ML-r2SCAN gives Ca₂La₂V₃ZnFe₃Rh (P2/m, no. 10) a lowest plasma frequency of 1.3 eV.
ML-r2SCAN predicts that Y₂NiMg₃ (R3m, no. 160) has a lowest plasma frequency of 3.2 eV.